Within ML-HSE06 + spin-orbit coupling, InP/In0.375Ga0.625As0.3125Sb0.6875 on InP(110) is found to have a predicted first layer's gap of 1.37 eV.
a Sn/Zn0.375Cd0.25Mg0.375S heterostructure, strained to Ge (110) was studied in ML-HSE06 + spin-orbit coupling, where its predicted first layer's gap equals 0.393 eV.
Within ML-HSE06 + spin-orbit coupling, a Ge/AlxGa1−xAs (x = 0.75) heterostructure, strained to Ge (001) is found to have a predicted first layer's gap of 0.72 eV.
Within ML-HSE06 + spin-orbit coupling, InAs0.375P0.625/In0.75Ga0.25As on InP(001) is found to have a predicted first layer's gap of 0.96 eV.
Within ML-HSE06 + spin-orbit coupling, an Al0.25Ga0.75As0.375Sb0.625/InxGa1−xSb (x = 0.1875) heterostructure, strained to In0.375Ga0.625As (001) is found to have a predicted first layer's gap of 1.01 eV.
a MgS0.375Se0.5625Te0.0625/MgS0.25Se0.4375Te0.3125 heterostructure, strained to InP (001) was studied in ML-HSE06 + spin-orbit coupling, where its predicted first layer's gap equals 3.36 eV.
Within ML-HSE06 + spin-orbit coupling, Al0.1875Ga0.8125As0.75P0.25/GaAs on Si0.03125Ge0.84375Sn0.125(001) is found to have a predicted first layer's gap of 1.21 eV.
an In0.9375Ga0.0625As0.9375Sb0.0625/In0.9375Ga0.0625As0.8125Sb0.1875 heterostructure, strained to AlAs0.5Sb0.5 (110) was studied in ML-HSE06 + spin-orbit coupling, where its predicted first layer's gap equals 0.254 eV.
Within ML-HSE06 + spin-orbit coupling, an AlxGa1−xAs (x = 0.8125)/AlAs1−xPx (x = 0.875) heterostructure, strained to GaAs0.0625P0.9375 (001) is found to have a predicted first layer's gap of 1.59 eV.
Within ML-HSE06 + spin-orbit coupling, In0.625Al0.375As0.5625P0.4375/In0.75Ga0.25As on InP(001) is found to have a predicted first layer's gap of 1.52 eV.
Within ML-HSE06 + spin-orbit coupling, In0.5Al0.5As0.125P0.875/In0.5625Ga0.4375P on GaAs(110) is found to have a predicted first layer's gap of 2.03 eV.
an Al0.25Ga0.75As0.75Sb0.25/Si1−xGex (x = 0.21875) heterostructure, strained to Ge0.875Sn0.125 (001) was studied in ML-HSE06 + spin-orbit coupling, where its predicted first layer's gap equals 1.04 eV.